Estimated by a model fitted to DFT

## rhombohedral LaAlO3, interstitial N atom in the +1 charge state
ML-predicted HSE06 results
kinetic barrier to long-range diffusion: 2.09 eV